# Predictions of a model fitted to DFT for real and hypothetical materials (not calculations)

With ML-r2SCAN with HSE06's shift, we obtain for amorphous Si54Nb31Sr15 oxide (remark: a learned potential made the glass; this method failed a lab check) an estimated optical gap E_opt from Tauc extrapolation of 4.68 eV.

With ML-r2SCAN with HSE06's shift, we obtain for Te0.89Pb0.11O1.89 glass (remark: a learned potential made the glass; this method failed a lab check) an estimated optical gap E_opt from Tauc extrapolation of 3.56 eV.

Calculations on Ti0.69Mg0.21In0.05Si0.05O1.765 glass with ML-r2SCAN with HSE06's shift (remark: a learned potential made the glass; this method failed a lab check) yield an estimated optical gap E_opt from Tauc extrapolation of 4.15 eV.

Calculations on Zr0.55Hf0.34Ga0.11O1.945 glass with ML-r2SCAN with HSE06's shift (remark: a learned potential made the glass; this method failed a lab check) yield an estimated optical gap E_opt from Tauc extrapolation of 5.17 eV.

Calculations on Al0.76Hf0.17Nb0.07O1.655 glass with ML-r2SCAN with HSE06's shift (remark: a learned potential made the glass; this method failed a lab check) yield an estimated optical gap E_opt from Tauc extrapolation of 4.59 eV.

With ML-r2SCAN with HSE06's shift, we obtain for In0.1Ge0.1Te0.8 glass (remark: a learned potential made the glass; this method failed a lab check) an estimated optical gap E_opt from Tauc extrapolation of 0.61 eV.

Calculations on Hf0.45Zr0.34Ba0.21O1.79 glass with ML-r2SCAN with HSE06's shift (remark: a learned potential made the glass; this method failed a lab check) yield an estimated optical gap E_opt from Tauc extrapolation of 5.34 eV.

Calculations on Hf0.59Ta0.41OxNy glass (N/(N+O) = 0.28) with ML-r2SCAN with HSE06's shift (remark: a learned potential made the glass; this method failed a lab check) yield an estimated optical gap E_opt from Tauc extrapolation of 3.54 eV.

Calculations on amorphous Al82W18 oxide with ML-r2SCAN with HSE06's shift (remark: a learned potential made the glass; this method failed a lab check) yield an estimated optical gap E_opt from Tauc extrapolation of 4.35 eV.

Calculations on Al0.82B0.18OxNy glass (N/(N+O) = 0.2) with ML-r2SCAN with HSE06's shift (remark: a learned potential made the glass; this method failed a lab check) yield an estimated optical gap E_opt from Tauc extrapolation of 5.24 eV.

With ML-r2SCAN with HSE06's shift, we obtain for S39Sb37Te24 glass (remark: a learned potential made the glass; this method failed a lab check) an estimated optical gap E_opt from Tauc extrapolation of 1.11 eV.

With ML-r2SCAN with HSE06's shift, we obtain for amorphous Al50Co40Si10 oxynitride with 73% N (remark: a learned potential made the glass; this method failed a lab check) an estimated optical gap E_opt from Tauc extrapolation of 3.29 eV.

With ML-r2SCAN with HSE06's shift, we obtain for Al0.35Ge0.27La0.25Mg0.13O1.57 glass (remark: a learned potential made the glass; this method failed a lab check) an estimated optical gap E_opt from Tauc extrapolation of 5.34 eV.

With ML-r2SCAN with HSE06's shift, we obtain for amorphous Si42Ca41Zr17 oxide (remark: a learned potential made the glass; this method failed a lab check) an estimated optical gap E_opt from Tauc extrapolation of 5.77 eV.

With ML-r2SCAN with HSE06's shift, we obtain for amorphous Zn68Ca14W13Si5 oxide (remark: a learned potential made the glass; this method failed a lab check) an estimated optical gap E_opt from Tauc extrapolation of 3.55 eV.

Calculations on Te0.78Si0.22O2 glass with ML-r2SCAN with HSE06's shift (remark: a learned potential made the glass; this method failed a lab check) yield an estimated optical gap E_opt from Tauc extrapolation of 3.65 eV.

With ML-r2SCAN with HSE06's shift, we obtain for Si0.52Ti0.25Al0.23OxNy glass (N/(N+O) = 0.1) (remark: a learned potential made the glass; this method failed a lab check) an estimated optical gap E_opt from Tauc extrapolation of 4.14 eV.

With ML-r2SCAN with HSE06's shift, we obtain for Al0.88La0.12OxNy glass (N/(N+O) = 0.29) (remark: a learned potential made the glass; this method failed a lab check) an estimated optical gap E_opt from Tauc extrapolation of 4.81 eV.

Calculations on Zr0.52Hf0.21Y0.2Al0.07O1.865 glass with ML-r2SCAN with HSE06's shift (remark: a learned potential made the glass; this method failed a lab check) yield an estimated optical gap E_opt from Tauc extrapolation of 5.25 eV.

With ML-r2SCAN with HSE06's shift, we obtain for Bi34Ca19Se47 glass (remark: a learned potential made the glass; this method failed a lab check) an estimated optical gap E_opt from Tauc extrapolation of 1.48 eV.

Calculations on Si0.75Sr0.25O1.75 glass with ML-r2SCAN with HSE06's shift (remark: a learned potential made the glass; this method failed a lab check) yield an estimated optical gap E_opt from Tauc extrapolation of 6.45 eV.

Calculations on amorphous Si58Ca42 oxynitride with 51% N with ML-r2SCAN with HSE06's shift (remark: a learned potential made the glass; this method failed a lab check) yield an estimated optical gap E_opt from Tauc extrapolation of 4.78 eV.

Calculations on S56Ta26Te18 glass with ML-r2SCAN with HSE06's shift (remark: a learned potential made the glass; this method failed a lab check) yield an estimated optical gap E_opt from Tauc extrapolation of 1.64 eV.

Calculations on As11Ge32S13Te44 glass with ML-r2SCAN with HSE06's shift (remark: a learned potential made the glass; this method failed a lab check) yield an estimated optical gap E_opt from Tauc extrapolation of 0.63 eV.